Wherever a method is named below, the value is a machine-learned estimate of what it would give, not a calculation or measurement. Some random noise has been added.

Note that the ML-predicted r2SCAN best-site segregation energy for a single Li interstitial at the interface of Ge(001) with an overlayer of Ni2B (remark: an idealized interface) is about -1.3 eV.
When the V_In defect in the first coordination shell of one B atom in place of a host Ga atom in In0.5Ga0.5As, with In and Ga in alternate (001) planes (the real alloy is mostly random) is treated with ML-predicted HSE06, the neutral complex binding energy is 0.2 eV.
For reference, the ML-predicted r2SCAN segregation energy (final minus initial energy as the dopant leaves the semiconductor interior for the best interface site) for the ZrSi2/SiGe(110) heterointerface hosting the Ta interstitial (remark: an idealized interface) is -2.5 eV.
With the ML-predicted r2SCAN functional, the interfacial work of separation for the CuAu(101)/LiF(001) (rock salt structure) junction incorporating 1.0e15 atoms/cm² of B (remark: not checked against measurements) works out to 0.34 J/m².
In the ML-predicted r2SCAN+rVV10 description of a film of Re(0001) on Pb-ended PbTiO3(100) (tetragonal perovskite structure) with 6.1 atoms/nm² of S at the interface (remark: this method failed a lab check: a work of adhesion's change between two substrates), the work of adhesion (energy per area to part the interface into relaxed surfaces, leaving the impurity where the energy is lower) is 0.53 J/m2.
According to ML-predicted r2SCAN, the segregation energy (energy change on moving the dopant from inside the semiconductor to its most stable interface site) for the ZrC/SiGe(001) interface with the H interstitial (remark: an idealized interface) equals about -1.2 eV.
In the case of Pd(111) on polar orthorhombic hafnia-type ZrO2(110) with a sheet density of 9.4e14 Mg atoms per cm² between them (remark: not checked against measurements), the relaxed separation energy per unit area from ML-predicted r2SCAN is 1.25 J/m².
Note on an extra Zn atom between lattice sites at the boundary between Si(001) and a film of PtSn2 (remark: an idealized interface): solute segregation energy (energy with the dopant at its preferred interface site less that with it in the semiconductor) with ML-predicted r2SCAN is -2.8 eV.
With the ML-predicted HSE06 functional, the total binding energy (neutral cluster relative to all its separate neutral parts, positive if bound) for the dopant-decorated vacancy BiAs2V in germanium works out to 5.0 eV.
The entry for an interface holding Mn at 3/4 monolayer coverage between Hf(0001) and Hf-ended HfB2(0001) (aluminium diboride structure) (remark: this method has passed no lab check, and failed one on pairs that react) records the ML-predicted r2SCAN+rVV10 relaxed film-substrate work of separation as 4.4 J/m2.
If you need the sequential binding energy (energy with which the preformed neutral cluster holds one further neutral interstitial) for the S4V cluster in Ge (Fd-3m) after capturing the B interstitial, ML-predicted HSE06 gives 3.4 eV.
The ML-predicted r2SCAN functional places the bulk-to-interface transfer energy (dopant energy at the best interface site minus that in the semiconductor) for one Zn atom in an interstitial position at the interface that Si(001) forms with Sb (remark: an idealized interface) at -2.14 eV.
Checked the ML-predicted r2SCAN segregation energy (minimum dopant energy over interface sites minus its energy within the semiconductor) for the Bi-on-Si substitution sitting between the amorphous Sc0.9Al0.1O1.5 film and the Si(001) surface (remark: an idealized interface; a learned potential made the glass) and got about -0.3 eV.
With the ML-predicted HSE06 functional, the pair stabilization energy (energy saved by combining two neutral defects into a neutral complex) for the Re-on-Ge substitution with the V_Ge defect as its nearest neighbour in SiGe works out to 0.28 eV.
